These calculated values have been blurred a little, so none is exact.

At the approximate r2SCAN meta-GGA level, the (+3/+1) transition level above the valence band for the vacancy-hydrogen pair (V_C–H_i) in 4H-SiC is 0.03 eV.
According to approximate HSE06 hybrid DFT, the (0/-2) transition level above the valence band for the nitrogen-zirconium pair (NO–ZrLa) in A-type La2O3 equals about 4.83 eV.
For a system consisting of the aluminum-vacancy pair (AlZr–VO) in ZrHfO4 (Pc, an ordered alloy), the approximate HSE06 hybrid DFT (+1/0) donor level above the valence band is about 3.8 eV.
Our approximate r2SCAN meta-GGA estimate of the (-1/-2) double acceptor level above the valence band for an oxygen divacancy (VO–VO) in quartz (SiO2) (P3221) (remark: at or just beyond a band edge in HSE06) is about 7.13 eV.
As for a pair made of antisite silicon on the carbon sublattice and vanadium replacing silicon in 4H-SiC (P63mc), the (0/-1) acceptor level above the valence band with approximate r2SCAN meta-GGA comes out at 2.02 eV.
According to approximate PBE0, the (0/-2) transition level above the valence band for Ge on Zr's site next to Si on Zr's site in monoclinic ZrO2 (P21/c) equals 4.34 eV.
We report the approximate PBE0 (+4/+3) transition level above the valence band for N on O's site next to N on O's site in cubic Sc2O3 (Ia-3) (remark: the host may rearrange around N_O–N_O(+4)) as about 1.28 eV.
